Estimated by a model fitted to DFT

formula & theory & remark & ideal work of separation [J/m²] \\
\hline
film of rhombohedral Bi(01$\bar{1}$2) on hexagonal InGaO$_3$(10$\bar{1}$2) & ML-predicted r2SCAN+rVV10 & this method failed a lab check: work of separation & 0.89 \\
Pm-3m CoAl(100) on Pm-3m ThRh3(110) & ML-predicted r2SCAN+rVV10 & - & 5.17 \\
film of hexagonal ScB$_2$(10$\bar{1}$1) on rhombohedral KErTe$_2$(10$\bar{1}$4) & ML-predicted r2SCAN+rVV10 & this method failed a lab check: work of separation & 1.08 \\
film of cubic RuSi(100) on eulytite-type Bi$_4$Ge$_3$O$_{12}$(100) & ML-predicted r2SCAN+rVV10 & - & 1.61 \\
P4/mmm BaNb7O9(001) on Cmcm CaAg(001) & ML-predicted r2SCAN+rVV10 & - & 1.55 \\
Im-3m Fe(110) on P4/nmm LaOF(101) & ML-predicted r2SCAN+rVV10 & this method failed a lab check: work of separation & 1.29 \\
film of tetragonal PdHg(101) on TiSi$_2$(111) (Fddd) & ML-predicted r2SCAN+rVV10 & - & 2.08 \\
Pm-3m NiAl(111) on Fm-3m Rh2P(111) & ML-predicted r2SCAN+rVV10 & - & 4.36 \\
Pm-3m BaMoO3(100) on Pbam PbZrO3(001) & ML-predicted r2SCAN+rVV10 & this method failed a lab check: work of separation & 2.48 \\
film of hcp Lu(10$\bar{1}$0) on rhombohedral CuInO$_2$(11$\bar{2}$0) & ML-predicted r2SCAN+rVV10 & this method failed a lab check: work of separation & 3.62 \\
film of rock-salt HoAs(100) on β-Ta$_2$N(10$\bar{1}$0) & ML-predicted r2SCAN+rVV10 & - & 2.17 \\
film of tetragonal Sn(100) on rock-salt NdS(100) & ML-predicted r2SCAN+rVV10 & - & 1.19 \\
film of hexagonal AlB$_2$(10$\bar{1}$2) on orthorhombic Ba$_3$P$_4$(110) & ML-predicted r2SCAN+rVV10 & this method failed a lab check: work of separation & 1.32 \\
film of cubic ThN(110) on SiO$_2$(110) (I$\bar{4}$2d) & ML-predicted r2SCAN+rVV10 & this method failed a lab check: work of separation & 2.68 \\
film of trigonal SiO$_2$(10$\bar{1}$0) on orthorhombic NdGaO$_3$(110) & ML-predicted r2SCAN+rVV10 & - & 3.17 \\
film of orthorhombic TiGe$_2$(010) on tetragonal Ba$_2$Nb$_5$O$_9$(001) & ML-predicted r2SCAN+rVV10 & - & 1.26 \\
film of hcp Os(0001) on hexagonal V$_2$AlC(10$\bar{1}$0) & ML-predicted r2SCAN+rVV10 & - & 3 \\
film of orthorhombic W$_2$C(101) on fcc Rh(110) & ML-predicted r2SCAN+rVV10 & - & 5.38 \\
film of cubic LaS(100) on monoclinic TaSb$_2$(20$\bar{1}$) & ML-predicted r2SCAN+rVV10 & - & 1.54 \\
C2/m Hf2Te(001) on Pm-3n Nb3Au(100) & ML-predicted r2SCAN+rVV10 & - & 2.19 \\
Pb(001)/Li$_3$PO$_4$(110) & ML-predicted r2SCAN+rVV10 & this method failed a lab check: a work of adhesion's change between two substrates & 0.29 \\
film of rhombohedral NaScO$_2$(0001) on cubic HfO$_2$(111) & ML-predicted r2SCAN+rVV10 & - & 0.53 \\
film of cubic KBr(100) on cubic AgCl(110) & ML-predicted r2SCAN+rVV10 & - & 0.4 \\
film of α-Li$_3$N(10$\bar{1}$0) on hexagonal CdS(10$\bar{1}$0) & ML-predicted r2SCAN+rVV10 & - & 1.06 \\
film of hexagonal La(0001) on cubic ThN(100) & ML-predicted r2SCAN+rVV10 & - & 1.97 \\
film of fcc Co(100) on hexagonal Sc$_2$O$_2$S(0001) & ML-predicted r2SCAN+rVV10 & this method failed a lab check: work of separation & 1.34 \\
film of orthorhombic W$_2$C(101) on cubic SrF$_2$(111) & ML-predicted r2SCAN+rVV10 & this method failed a lab check: work of separation & 0.95 \\
P63/mcm Ti5Si3(10-10) on Pm-3m TaIr3(100) & ML-predicted r2SCAN+rVV10 & - & 5.54 \\
Pb(001)/ZrC(001) & ML-predicted r2SCAN+rVV10 & this method has passed no lab check, and failed one on pairs that react & 1.02 \\
CuPd(110)/HfSi$_2$(111) & ML-predicted r2SCAN+rVV10 & this method has passed no lab check, and failed one on pairs that react & 3.72 \\
film of C49 ZrSi$_2$(001) on ZrSi2-type HfGe$_2$(010) & ML-predicted r2SCAN+rVV10 & - & 2.59 \\
film of orthorhombic YCuS$_2$(101) on rhombohedral RbTmS$_2$(10$\bar{1}$1) & ML-predicted r2SCAN+rVV10 & - & 0.72 \\